Surrogate-model predictions for materials that may not exist (not calculations)

With ML-r2SCAN+rVV10, we obtain for NiNb₂TeSe₄ (space group Cmcm) a ΔE_f of -0.76 eV atom⁻¹.